Neural-network predictions for known or invented materials:

Compound  Symmetry  Theory  ε$_2$^inter(3 eV)
Ti$_6$NiCr$_2$  R-3  ML-DFT-r2SCAN  19.2